* Dy5PtSbTa2Zn2 [P2_1/c]: ML-HSE06 (remark: 4f levels left out) estimated energy gap 0.00 eV
* MoW3(TiO4)6 [P1]: ML-HSE06 estimated energy gap 3.28 eV
* strontium magnesium pyrophosphate [P-1], F_O, at the defect's most favorable μ limit: ML-r2SCAN with HSE06 band edges (remark: further charges may be stable) defect formation energy at mid-gap 1.03 eV
* glassy Al2O3-ZnO-SnO2-Ga2O3 (molar ratio 28.7:52:14.7:4.7): ML-r2SCAN+rVV10 (remark: a learned potential made the glass) ρ 4.61 g/cc
* C6H5Ag2BrO5S [P2_1/c]: ML-r2SCAN+rVV10 estimated energy gap 2.64 eV
* amorphous Ge21Se65Te14: an ML model of a learned potential ρ 4.24 g/cc
* Au7Zn3Ga [C2/m]: ML-r²SCAN shear modulus G 20.6 GPa
* CdHg2MgTe4 [I-42m]: ML-r2SCAN and r2SCAN+rVV10 electronic part of the relative permittivity (εel) 8.9
* AlCdCuS3 [P2/m], Cd and Cu on each other's sites, charge: 0: ML-r²SCAN swap energy ΔE_swap for two nearby atoms 0.23 eV
* F5NaRh [C2/c]: ML-r²SCAN E_form -2.12 eV per atom
* CdTe4Zn3(1 0 -2) [P2_1]: ML-r2SCAN+rVV10 ionization potential (IP) 5.46 eV
* glassy Te85Si15: ML-r2SCAN+D3 (remark: a learned potential made the glass) energy of formation 0.08 eV per atom
* CaO8TiV2 [P2_1], Vac_Ti: ML-r2SCAN with HSE06 band edges (remark: further charges may be stable) acceptor level (0/1-) above Ev 1.71 eV
* Br3Cl3GdK3 [P2_1]: ML-r2SCAN+rVV10 effective mass of electrons 48 m_0
* As(0001) (R-3m) on a CsHgF3(110) (Pm-3m) substrate: ML-r2SCAN+rVV10 (remark: this method failed a lab check) work of separation 0.54 J/m²
* IrNV3(0 2 1) [Cmcm]: ML-r²SCAN work function Φ 4.13 eV
* HILi2O [Pnma], Pu_Li: ML-DD-RSH-CAM (remark: further charges may be stable) acceptor level (0/1-) above Ev 6.55 eV
* amorphous Si32In25Sb43: ML-r2SCAN+rVV10 (remark: a learned potential made the glass) ρ 5.46 g/cc
* CeCsI8Rb2 [P2/m]: ML-r2SCAN+rVV10 shear modulus G 4.61 GPa
* Cd2Hg2MgMnS6 [Pm]: ML-r²SCAN effective mass of electrons 0.188 m_0
* BiGdO6Tc2 [P222_1]: ML-r²SCAN shear modulus G 71 GPa
* Ti6RhCu [I4/mmm]: ML-r²SCAN shear modulus G 58 GPa
* Hf5Si3/BAs(110) Schottky junction: ML-r²SCAN energy per unit interface area 0.82 J/m²
* Cr12Cu12Ir2Ru [I4/mcm]: ML-r²SCAN shear modulus G 73 GPa